Estimates, from a fitted model

# ML-estimated bandgap [eV]; ML-estimated enthalpy of formation [eV/atom]
CsKTaAgS4 = 2.8 -1.15
RbLu7O11 = 5.4 -3.72
Na3Zn(InO2)5 = 3.3 -1.87
CrGaSe2.9Te0.1 = 1.3 -0.73
Sn0.82Ge0.18Se = 0.9 -0.41
TlAl3O5 (C2/m) = 4.4 -2.95
Li5Ga0.9Al0.1Se4 = 3.2 -1.28
Cu2.1Zn0.94Hg0.08Ge0.77Si0.2Se4 (No. 82) = 1.4 -0.44